ML-r²SCAN+U+rVV10 gives a (001)-oriented surface of NiGeO3 (P21/c) a surface energy of 1.47 J/m². ML-r2SCAN gives Mo4WTa5 (P1) a plasma frequency of 6.61 eV. ML-r2SCAN gives SnRh48W23 (Pm) a shear modulus of 144 GPa. ML-r2SCAN predicts that B in Ru at 600 K has a free energy of segregation to grain boundaries of -1.66 eV. ML-r²SCAN+rVV10 with HSE06 band edges predicts that P6/mmm LaZn5(10-10) on Cmc21 BaMgF4(010) (remark: this method failed a lab check) has an electron barrier of 1.99 eV. ML-r²SCAN+rVV10 with HSE06 band edges predicts that NaBr(110) covered by Cr(110) (remark: this method failed a lab check) has an electron barrier of 0.83 eV. ML-r2SCAN gives SrMgRh2Pd2 (P-3m1) a shear modulus of 42.7 GPa. ML-HSE06 predicts that Ga2La3Si3O9N3 (R-3c) has a predicted band gap of 4.67 eV. ML-HSE06 + SOC predicts that AlAs0.875P0.125/Ge on ZnSe(001) (remark: this method failed a lab check) has an electron barrier from the first layer into the second of 0.09 eV. ML-r2SCAN gives a solid solution of lithium in ruthenium at a temperature of 500 K a free energy of segregation to grain boundaries of -0.51 eV. an ML model of the study of adsorption in HSE06 (starting from r²SCAN's structures) gives a (210)-oriented surface of Co2Ge (Pnma) an adsorption energy of H by HSE06 of -0.74 eV. ML-r²SCAN with HSE06 band edges gives a gallium-on-phosphorus antisite defect (Ga_P) in GaP (F-43m) (remark: further charges may be stable) a transition level above valence band (+1/0) of 0.49 eV. ML-r²SCAN+rVV10 gives Hf3La9Sr3Te14 (P4/mmm) a bulk modulus of 58 GPa. ML-r2SCAN gives Pt3NiCu2GaIn4La2 (P-4m2) a bulk modulus of 108 GPa. ML-r²SCAN+rVV10 predicts that Pm-3m NdB6(111) on Fd-3m Gd2Ti2O7(100) (remark: this method failed a lab check) has a work of separation of 1.11 J/m². ML-r²SCAN+rVV10 predicts that AgZn2AlS4 (Cmmm) has a shear modulus of 29.7 GPa.